Properties predicted by machine learning:

Crystal; Space group; Method; Plasma frequency [eV]
Co3SiSb12; R-3, rhombohedral; ML-r²SCAN; 1.83
Mg8Sn2Si; C2/m, monoclinic; ML-r²SCAN; 4.75
Ti5Si4; P-6m2, hexagonal; ML-r²SCAN; 2.62
FePd13; C2/m, monoclinic; ML-r²SCAN; 4.96
Y2HfZn3; Pmm2, orthorhombic; ML-r²SCAN; 3.39
La3Ni2Zn4; C2/m, monoclinic; ML-r²SCAN; 3.45
Zr5Sn2Ge2; Cmce, orthorhombic; ML-r²SCAN; 2.41
Sc3CuPd2; P4/mmm, tetragonal; ML-r²SCAN; 5.64